{"formula": "Na4MgBi2Se7", "sg": "P-1", "case": "(01-1) surface", "xc": "ML-r2SCAN", "ionization potential [eV]": 4.92}
{"formula": "SrCa2P2", "sg": "P-3m1", "case": "(01-12) surface", "xc": "ML-r²SCAN+rVV10", "ionization potential [eV]": 3.66}
{"formula": "(110)-oriented Sr₃CaIn₂Ag₂Se₈ surface", "sg": "Pm", "xc": "ML-r2SCAN", "ionization potential [eV]": 5.11}
{"formula": "(100)-oriented Y₂SeS₂ surface", "sg": "C2/c", "xc": "ML-r2SCAN", "ionization potential [eV]": 5.95}
{"formula": "(010)-oriented Li₃Al₅N₆ surface", "sg": "Cm", "xc": "ML-r2SCAN", "ionization potential [eV]": 4.50}
{"formula": "(112)-oriented titanium tetrafluoride surface", "sg": "I4₁/a", "xc": "ML-r2SCAN", "ionization potential [eV]": 10.27}
{"formula": "LaHIBr", "sg": "R3m", "case": "(10-11) surface", "xc": "ML-r2SCAN", "ionization potential [eV]": 6.36}
{"formula": "(116)-oriented ordered Hf₀.₅Zr₀.₅O₂ surface", "sg": "I4₁/amd", "xc": "ML-r2SCAN", "ionization potential [eV]": 7.25}
{"formula": "(100)-oriented RbAlTiO₄ surface", "sg": "Pna2₁", "xc": "ML-r2SCAN", "ionization potential [eV]": 5.67}
{"formula": "(100)-oriented zircon-type gadolinium vanadate surface", "xc": "ML-r²SCAN+rVV10", "ionization potential [eV]": 7.52}
{"formula": "(211)-oriented BaSr₂MnO₅ surface", "sg": "I4/mcm", "xc": "ML-r2SCAN", "ionization potential [eV]": 3.47}
{"formula": "(011)-oriented Li₂BaI₄ surface", "sg": "Cccm", "xc": "ML-r2SCAN", "ionization potential [eV]": 6.62}